These calculated values have been blurred a little, so none is exact

Within approximate HSE06 hybrid DFT, the $\mathrm{La_{Al}}$–$\mathrm{Hf_{Al}}$ complex in sapphire (alumina) is found to have an E(+2/+1) - E$_{VBM}$ of 0.68 eV.
S on O's site in monoclinic HfO2 (P21/c) was studied in approximate HSE06 hybrid DFT, where its E(0/−1) - E$_{VBM}$ equals 5.21 eV.